Approximate values: calculated results with some random noise added.

Within the approximate r²SCAN approximation, the migration barrier (along [0 0 1]) for titanium interstitial migration in zircon-type hafnium orthosilicate (charge state +4) (remark: r2SCAN's barrier changed by +0.55 eV from the smaller supercell to the larger, so it may not be converged in the cell's size) takes the value about 0.71 eV.
If you need the segregation energy (from the interior of InP) for aluminum substituted for gallium or indium at the interface between In0.5Ga0.5As and the InP(001) substrate (1.43×10¹⁴ per cm²), approximate r²SCAN gives 0.0 eV.
Estimated segregation energy (from the interior of Ge) for Mg substituting for Ge or Si at the Ge/Si(001) heterointerface (0.84×10¹⁴ per cm²) (approximate r²SCAN): 0.13 eV.
Approximate r²SCAN puts the binding energy (positive if they attract) (Ga_Hf(-1) + Mg_Hf(-2) → Ga_Hf–Mg_Hf(-3)) for a gallium–magnesium defect pair (Ga_Hf–Mg_Hf) in ordered Hf0.5Zr0.5O2 (Pc, an ordered alloy) at about -0.22 eV.
With exchange and correlation described by approximate HSE, the binding energy (positive if they attract) (between neutral defects) for a magnesium–hydrogen defect pair (Mg_Ga–H_i) in zinc-blende gallium(III) arsenide is about 2.3 eV.
For the 2D heterostructure MoSi2N4/HfNI (remark: this method failed a lab check: barrier for holes), the hole barrier from the lower sheet into the upper at the approximate r²SCAN+rVV10 with HSE06 band edges level of theory is 1.04 eV.
Estimated binding energy (positive if they attract) (between neutral defects) for a carbon–hydrogen defect pair (C_N–H_i) in hexagonal boron nitride (approximate HSE): 3.88 eV.
Note on Cr2AlC(0001)/SrV2O6(100) (remark: this method failed a lab check: work of separation): work of separation with approximate r²SCAN+rVV10 is 1.64 J/m².
Here the migration barrier (within the (1 0 0) plane) for hydrogen interstitial migration in monoclinic hafnium dioxide (charge state +1) is given by approximate r²SCAN as 0.2 eV.
Entry for selenium substituted for germanium or silicon at the interface of Si0.5Ge0.5 grown on Si(110) (0.6×10¹⁴ per cm²) (remark: the alloy is an ordered stand-in): approximate r²SCAN segregation energy (from the interior of Si) = -0.02 eV.
Entry for PdSe2 on ZrS2 (remark: this method failed a lab check: barrier for holes): approximate r²SCAN+rVV10 with HSE06 band edges hole barrier from the lower sheet into the upper = -0.88 eV.
What does approximate r²SCAN with HSE06 band edges give for the hole barrier of ZrNi2Si2 on ZnO(0001) (remark: this method failed its lab check)? 3.90 eV.
Evaluating the migration barrier (in all three dimensions) for the chlorine–vacancy pair moving on the oxygen sublattice in garnet Y3Al5O12 (charge state +1) (remark: At the highest saddle the closed shell isn't the lowest electronic state) with approximate r²SCAN gives about 3.91 eV.
With the approximate r²SCAN functional, the vacancy formation energy for the chromium–vacancy pair moving on the platinum sublattice in fcc platinum (remark: In r2SCAN the guest polarises the host, so that the supercell has 14 Bohr magnetons at the lowest form, and 8 at the saddle) works out to about 0.4 eV.
The vacancy formation energy that approximate r²SCAN assigns to the indium–vacancy pair moving on the rhodium sublattice in fcc metallic rhodium is about 1.06 eV.
Applied to the 2D heterostructure PtS2/WSSe (remark: this method failed a lab check: barrier for holes), approximate r²SCAN+rVV10 with HSE06 band edges gives the hole barrier from the lower sheet into the upper as about 1.71 eV.
We report the approximate r²SCAN with HSE06 band edges hole barrier for Ti2Ga in contact with Ge(110) (remark: this method failed its lab check) as about 0.59 eV.
